Learned estimates of DFT results for possibly hypothetical materials (not calculations)

With ML-r²SCAN, we obtain for Be₅Ga₃Al₂As₅S₅ [Pmm2, no. 25] a high-frequency dielectric constant ε∞ (r2SCAN) of 6.97.
With ML-PBE0, we obtain for CsNaSiO3 [C2/m] an electronic dielectric constant of 2.46.
Calculations on ZnCa₂Si₃N₆ [C222, no. 21] with ML-r²SCAN yield a high-frequency dielectric constant ε∞ (r2SCAN) of 4.65.
With ML-HSE, we obtain for LiAl₄O₅(OH)₃ [P3m1, no. 156] an electronic dielectric constant of 2.81.
With ML-r²SCAN and r²SCAN+rVV10, we obtain for FrAuNpSe3 [Cmcm] an electronic dielectric constant of 7.31.
Calculations on Lu₂ScF₉ [P3̄m1, no. 164] with ML-HSE yield an electronic dielectric constant of 2.03.
Calculations on La₉Tl₃V₃PO₂₈ [Cmcm, no. 63] with ML-r²SCAN yield an electronic dielectric constant of 4.33.
Calculations on ScAgSeS [P2₁, no. 4] with ML-HSE yield an electronic dielectric constant of 7.90.
With ML-HSE, we obtain for Y₂Ge₃PC₂N₃ [P1, no. 1] an electronic dielectric constant of 7.53.
With ML-r²SCAN+rVV10 and PBEsol+U, we obtain for NaGaTe2 [C2/c] an electronic dielectric constant of 7.87.
Calculations on Li₂AgPaS₄ [P6₃/mmc, no. 194] with ML-r²SCAN yield an electronic dielectric constant of 7.22.
With ML-HSE, we obtain for MnInSiO₅ [Pnnm, no. 58] an electronic dielectric constant of 3.46.